None of the values below was calculated or measured; each is a machine-learned estimate of what the named method would yield. Some random noise has been added.

The short answer is that the ML-estimated HSE06 neutral-pair binding energy (positive when the pair is more stable than its separate neutral parts) for a complex of a vacancy on the Al sublattice and the Zn-on-Al substitution at nearest-neighbour separation in zinc-blende AlAs is about 0.7 eV.
Note on a defect pair in polar orthorhombic HfO2 with a single Bi atom replacing O next to the Cu_i defect (remark: all defects neutral): binding energy with ML-estimated HSE06 is 3.8 eV.
Property: binding energy (separated minus paired, all defects neutral); system: the O_N substitutional defect immediately neighbouring H on the N sublattice in GaN (P63mc); ML-estimated HSE06 value: 1.63 eV.
Density functional theory with ML-estimated HSE06 puts the neutral complex binding energy for In0.5Ga0.5As, with In and Ga in alternate (001) planes (the real alloy is mostly random) containing a single Mo atom replacing In and Mg occupying one In site as nearest neighbours at 0.2 eV.
For a single Ru interstitial and Zr at an interstitial site side by side in ZnTe (remark: all defects neutral), we find the ML-estimated HSE06 binding energy to be about 1.5 eV.
For As at a site normally held by Se with one Zr atom adsorbed on the sheet as its nearest neighbour in monolayer MoSe2, ML-estimated HSE06 gives the pairing energy (isolated neutral defects minus neutral pair, positive if bound) as 1.0 eV.
For the nearest-neighbour configuration of the V_O defect and the B-on-Ti substitution in anatase TiO2, the neutral-pair binding energy expected from ML-estimated HSE06 is 2.7 eV.
